SbTlO3 in P-1 by ML-HSE06, on the structure from r2SCAN+U -> ion-clamped dielectric constant 4.16
triclinic Rb6Ni9Se4S8 in P-1 by ML-r²SCAN -> shear modulus 12.8 GPa
monoclinic sodium bismuth tungsten oxide NaBiW2O8 in C2/m by ML-r2SCANh -> low-frequency dielectric constant 28.8
monoclinic Ge2TeS6 in P21 by ML-r2SCAN+rVV10 -> estimated band gap E_g 1.94 eV
trigonal Si3N4(10-10)/rhombohedral SrZrN2(10-14) interface by ML-r2SCAN+rVV10 with HSE06 band edges -> valence band offset E_v(Si3N4) − E_v(SrZrN2) -1.23 eV
tetragonal radium zirconium nitride RaZrN2 in P4/nmm, native radium interstitial (Ra_i) by ML-HSE06 (remark: further charges may be stable) -> transition level ε(+/0) measured from the VBM 2.07 eV
hexagonal Ba3Ca3Al2Cu4S13 in P-62m by ML-r²SCAN -> room-temperature resistivity 77 uOhm cm
GaAs/InxAl1−xAs (x = 0.5625) heterojunction (substrate: InP(001)) by ML-HSE06+SOC (remark: this method failed a lab check) -> conduction band offset E_c(In0.5625Al0.4375As) − E_c(GaAs) 0.21 eV
cubic Cu(111)/rhombohedral GaF3(0001) by ML-r2SCAN+rVV10 (remark: this method failed a lab check) -> work of interfacial separation 1.01 J/m^2
trigonal NaAl2C4N in P321 by ML-r²SCAN -> formation enthalpy -0.27 eV/atom
cubic Zn21In3Ga4Ag4 intermetallic in F-43m by ML-r²SCAN -> bulk modulus B_0 79 GPa
ScF3 in P4/nmm by ML-HSE06 -> ion-clamped dielectric constant 2.12